Rough figures, taken from calculations and perturbed at random

P migration by the interstitial mechanism in GaN in P63mc (wurtzite, charge -1) was studied in approximate HSE (remark: In r2SCAN a form with the displaced host atom further from the guest, or the host further rearranged, lies up to 0.5 eV below the lowest compact form), where its 2D migration barrier in the (0 0 1) plane equals 1.91 eV.
Germanium diffusing interstitially in wurtzite BeO in #186 (q=0) was studied in approximate HSE, where its 2D migration barrier in the (0 0 1) plane equals 0.86 eV.